Estimates for ideal, clean interfaces

formula	theory	remark	W_sep [J/m^2]
SrCl2(110) [Fm-3m]/BaBiO3(111) [C2/m] stack	ML-predicted r2SCAN+rVV10	-	0.8
C2/m Pt3Si(10-1) on I-42d ZnGeAs2(110)	ML-predicted r2SCAN+rVV10	this method failed a lab check: work of separation	1.7
Na2Te(110) [Fm-3m]/RbAu(110) [Pm-3m] stack	ML-predicted r2SCAN+rVV10	-	0.4
Cr2AlC(0001) [P63/mmc]/TaNi3(001) [Pmmn] stack	ML-predicted r2SCAN+rVV10	-	5.3